Estimated by a model fitted to DFT

surrogate DFT-HSE06 run on 4H-silicon carbide (space group P6_3mc), complex formed by In at the C position and Mg at the C position finished: binding energy Eb (In_{C}[-1] + Mg_{C}[-2] -> (In_{C}-Mg_{C})[-3], positive if bound) = -0.51 eV
ML-estimated DFT-HSE06 run on α-quartz silicon dioxide, complex formed by Cu at the Si position and Mg at the Si position finished: binding energy Eb (EF at the CBM, positive if bound) = -3.03 eV
ML-estimated DFT-HSE06 run on GaN (space group P63mc), Nb migration by the interstitial mechanism, wurtzite, charge +1 finished: migration barrier = 1.76 eV
ML-estimated DFT-HSE06 run on o-hafnia (space group Pca2_1), complex formed by Ni at the Hf position and Zr at the Hf position finished: binding energy Eb (Ni_{Hf}[-1] + Zr_{Hf}[0] -> (Ni_{Hf}-Zr_{Hf})[-1], positive if bound) = 0.04 eV
estimated DFT-HSE06 run on corundum (aluminum oxide), complex formed by La at the Al position and a native Al interstitial finished: binding energy Eb (neutral pair from neutral constituents, positive if bound) = 1 eV
ML-estimated DFT-HSE06 run on AlN (space group P63mc), Cl migration by the vacancy mechanism, wurtzite, on N's site, paired with a vacancy of N, charge +3 finished: migration barrier = 4.64 eV
ML-predicted DFT-HSE06 run on zincblende gallium(III) arsenide, complex formed by the F interstitial and the Ni interstitial finished: binding energy Eb (neutral pair from neutral constituents, positive if bound) = 0.72 eV
ML-DFT-HSE06 run on monoclinic gallium(III) oxide, complex formed by Mn at the Ga position and Zn at the Ga position (remark: shallow levels aren't counted) finished: E(+2/+3) - E_VBM = 0.03 eV
ML-predicted DFT-HSE06 run on diamond cubic silicon (space group Fd-3m), complex formed by the Co interstitial and the Co interstitial finished: binding energy Eb (neutral pair from neutral constituents, positive if bound) = 0.52 eV